{"formula": "TiO2/AlGaAs2 stack", "xc": "ML-r2SCAN with hybrid band edges", "remark": "a learned potential made the glass; this method failed a lab check", "electron injection barrier [eV]": -0.16}
{"formula": "amorphous La0.8Er0.2O1.5 on 4H-SiC", "xc": "ML-r2SCAN with hybrid band edges", "remark": "a learned potential made the glass; this method failed a lab check; 4f levels left out", "electron injection barrier [eV]": 0.02}